{"compound": "Si (001) contacted by AuCu, with H segregated at the interface", "method": "ML-r2SCAN", "specific interfacial energy [J m⁻²]": 0.7}
{"compound": "monoclinic RbK₃Sb₂O₅", "space_group": "Cm, #8", "method": "ML-DD-RSH-CAM with spin-orbit coupling", "estimated energy band gap [eV]": 5.7}
{"compound": "tetragonal ThIrBa₃", "space_group": "I4mm, #107", "method": "ML-PBEsol + SOC", "room-temperature resistivity [uOhm cm]": 79}
{"compound": "monoclinic LuScTa₂O₈", "space_group": "P2₁/c, #14", "system": "Lu vacancy hopping, ion charge: 3, path: the easiest", "method": "ML-HSE06 on a learned potential's paths", "E_mig [eV]": 2.8}
{"compound": "AlGaN₂ (0001) contacted by Hf₂Si", "method": "ML-r2SCAN", "specific interfacial energy [J m⁻²]": -0.6}
{"compound": "GaAs/GaAs0.4375Sb0.5625 on GaAs(110)", "method": "ML-HSE06 + SOC", "remark": "this method failed a lab check", "conduction-band edge of the second layer above that of the first layer [eV]": 0.1}
{"compound": "TiC (100)/ML ZrNCl junction", "method": "ML-r2SCAN+rVV10", "unrelaxed W_sep [J m⁻²]": 0.4}
{"compound": "Mg₃Sn gate electrode on amorphous HfO₂", "method": "ML-r2SCAN", "remark": "a learned potential made the glass", "rigid work of separation [J m⁻²]": 1.9}
{"compound": "orthorhombic NiPNO₅", "space_group": "Pmn2₁, #31", "method": "ML-r2SCAN+U", "E_form [eV per atom]": -1.4}
{"compound": "tetragonal CsGdHfO₄", "space_group": "P4̄2₁m, #113", "method": "ML-HSE06", "estimated energy band gap [eV]": 4.9}
{"compound": "amorphous Hf51Te49 oxynitride with 33% N", "method": "ML-r2SCAN", "remark": "a learned potential made the glass", "static dielectric constant": 21}
{"compound": "Ni2VSn", "space_group": "C2/m", "method": "ML-r2SCAN", "modulus of rigidity [GPa]": 62}
{"compound": "CdSe (0001) contacted by VPd₃", "method": "ML-r2SCAN with HSE06 band edges", "remark": "this method failed a lab check", "E_c − E_F at the interface [eV]": -0.2}
{"compound": "triclinic RaLi₂₂Bi₇As₁₄N", "space_group": "P1, #1", "method": "ML-r2SCAN+rVV10", "hole effective mass m_h* [m_e]": 0.5}
{"compound": "orthorhombic Ho₂AlSi₂", "space_group": "Immm, #71", "method": "ML-r2SCAN", "E_form [eV per atom]": -0.8}
{"compound": "Na3LiBiSbSe5", "space_group": "R3m", "system": "at 300 K", "method": "ML-r2SCAN+rVV10", "monoisotopic lattice thermal conductivity [W/mK]": 1.0}
{"compound": "rhombohedral Fe₆RhN", "space_group": "R3m, #160", "method": "ML-r2SCAN+rVV10", "modulus of rigidity [GPa]": 76}
{"compound": "triclinic Sc₁₅Ir₅C₁₉", "space_group": "P1̄, #2", "method": "ML-r2SCAN+rVV10", "E_form [eV per atom]": -0.6}
{"compound": "orthorhombic Ba₂Al₅Sn₃(1 2 1) slab", "space_group": "Ibam, #72", "method": "ML-r2SCAN+rVV10", "surface energy σ [J m⁻²]": 0.7}
{"compound": "Ba16GaTe3Se3I9", "space_group": "P2/m", "system": "(11-1) surface", "method": "ML-r2SCAN+rVV10", "vacuum work function [eV]": 2.1}
{"compound": "orthorhombic Sn₂P₃(1 5 0) slab", "space_group": "Cmcm, #63", "method": "ML-r2SCAN", "vacuum work function [eV]": 4.7}
{"compound": "crystalline NbZr on amorphous ZrO2", "method": "ML-r2SCAN", "remark": "a learned potential made the glass", "rigid work of separation [J m⁻²]": 4.0}
{"compound": "KOsBeH7", "space_group": "P1", "method": "ML-r2SCAN", "remark": "without LO-TO splitting", "highest optical phonon frequency at Γ [1/cm]": 2432}
{"compound": "orthorhombic ordered Sc₀.₅Ga₀.₅N", "space_group": "Pmc2₁, #26", "method": "ML-r2SCAN", "hole effective mass m_h* [m_e]": 1.5}
{"compound": "GaN covered by amorphous Pr₂O₃", "method": "ML-r2SCAN with hybrid band edges", "remark": "a learned potential made the glass; this method failed a lab check; 4f levels left out", "conduction band offset (CBO, the insulator relative to the semiconductor) [eV]": 1.4}
{"compound": "Sn (100) on top of LiCl (110) (rock salt structure)", "method": "ML-r2SCAN+rVV10", "remark": "this method failed a lab check", "interfacial work of separation [J m⁻²]": 0.3}
{"compound": "InSb₀.₃₁₂₅As₀.₆₈₇₅/Ga₀.₈₁₂₅Al₀.₁₈₇₅Sb interface on a (001) InP substrate", "method": "ML-HSE06 + SOC", "remark": "this method failed a lab check", "valence-band edge of the first layer above that of the second layer [eV]": -0.2}
{"compound": "monoclinic Si₂B₂O₇", "space_group": "C2/m, #12", "system": "migration of the B interstitial, ion charge: 2, path: the easiest", "method": "ML-r2SCAN on a learned potential's paths", "E_mig [eV]": 1.1}
{"compound": "monoclinic C₁₄H₁₈O₇", "space_group": "P2₁, #4", "method": "ML-r2SCAN", "average linear thermal expansion coefficient at 300 K [×10⁻⁶ K⁻¹]": 24}
{"compound": "a-Al₁₃.₄Ti₁₁.₄Sr₇.₉Y₆.₇O₆₀.₇", "method": "ML-r2SCAN with HSE06's shift", "remark": "a learned potential made the glass; this method failed a lab check", "estimated optical band gap (Tauc) [eV]": 4.7}
{"compound": "orthorhombic Nb₁₂RuAu₃", "space_group": "Pmmm, #47", "method": "ML-r2SCAN", "E_form [eV per atom]": -0.2}
{"compound": "Al2SiS", "space_group": "Pna21", "system": "temperature: 300", "method": "ML-r2SCAN+rVV10", "isotopically pure average lattice thermal conductivity at 300 K (r2SCAN, BTE) [W/mK]": 19}